Calculated results with some random noise added

crystalline InGaZnO4, with Ga and Zn ordered in rows, Zn on Ga's site next to Zn on Ga's site; approximate HSE06; transition level above valence band (0/-1): 1.03 eV
hexagonal La2O3 [P-3m1], complex of strontium substituting for lanthanum and a missing lanthanum atom; approximate HSE06 (remark: the host may rearrange around Sr_La–v_La(0); the host may rearrange around Sr_La–v_La(-2)); transition level for 0/-2 relative to the VBM: 1.61 eV
MgO [Fm-3m], B_Mg-Sc_Mg pair; approximate HSE06; thermodynamic charge transition level (0/-1) from the valence band: 5.59 eV
cubic diamond (C), interstitial C next to interstitial C; approximate HSE06; ε(0/-1) − E_V: 4.95 eV
wurtzite GaN [P63mc], complex of interstitial N and Al substituting for Ga at nearest-neighbour separation; approximate HSE06; thermodynamic charge transition level (+1/0) from the valence band: 2.23 eV
monoclinic ZrO2, Al_Zr-Cl_O complex; approximate HSE06 (remark: the host may rearrange around Al_Zr–Cl_O(+4)); +4/0 level relative to the VBM: 0.41 eV
monoclinic HfO2, nearest-neighbor pair of an O vacancy and substitutional La on the Hf sublattice; approximate HSE06; ε(0/-1) − E_V: 4.91 eV
diamond cubic Si [Fd-3m], single Te atom replacing Si immediately neighbouring Au at a site normally held by Si; approximate HSE06 (remark: at or just beyond a band edge in HSE06); transition level above valence band (+2/+1): 0.37 eV
wurtzite AlN [P63mc], complex of B at an Al site and a Sc atom occupying an Al site; approximate HSE06; ε(+1/0) above the valence band maximum: 1.3 eV
alpha-Al2O3, Hf on the Al sublattice adjacent to the O_i defect; approximate HSE06 (remark: the host may rearrange around Hf_Al–O_i(-2)); (-1/-2) level measured from the valence band maximum: 8.17 eV
beta-Ga2O3 [C2/m], Cl_O-Hf_Ga pair; approximate HSE06 (remark: the host may rearrange around Cl_O–Hf_Ga(0); at or just beyond a band edge in HSE06); ε(+2/0) referenced to the valence band edge: 4.47 eV
CaF2 [Fm-3m], La substituting for Ca and Y on the Ca sublattice on neighbouring sites; approximate HSE06; location of ε(+2/+1) above the valence band edge: 7.78 eV
4H-SiC, Al_Si-Cl_C complex; approximate HSE06; transition level above valence band (+1/0): 2.6 eV
cubic Y2O3 [Ia-3], 1NN complex of the H interstitial with N at a site normally held by O; approximate HSE06; thermodynamic +3/0 level above the valence band: 1.87 eV
α-quartz SiO2, single Li interstitial with one Hf atom in place of a host Si atom as its nearest neighbour; approximate HSE06 (remark: the host may rearrange around Hf_Si–Li_i(-1)); E(+1/-1) − E_VBM: 6.8 eV
wurtzite ZnO, Ag_Zn-V_Zn pair; approximate HSE06; +1/0 thermodynamic level (from VBM): 0.4 eV
zinc-blende SiGe [F-43m], nearest-neighbour configuration of a single P atom replacing Ge and the As-on-Si substitution, an ordered alloy; approximate HSE06 (remark: As_Si–P_Ge can rearrange into a lower defect); energy of the +1/0 transition above the valence band top: 0.27 eV
cuprite Cu2O, complex of a vacant O site and one Zn atom in place of a host Cu atom at nearest-neighbour separation; approximate HSE06; transition level above valence band (+1/0): 0.99 eV
HfZrO4 [Pc], substitutional La on the Hf site and substitutional Ta on the Hf site side by side, an ordered alloy; approximate HSE06 (remark: some electrons of La_Hf–Ta_Hf(-4) may be the host's own; some electrons of La_Hf–Ta_Hf(-5) may be the host's own; La_Hf–Ta_Hf(-5) may not be converged); transition level above valence band (-4/-5): 5.18 eV
rutile (TiO2), complex of an Al_Ti substitution and Nb replacing a Ti atom; approximate HSE06 (remark: sensitive to the host's soft mode); 0/-1 level, VBM-referenced: 3.14 eV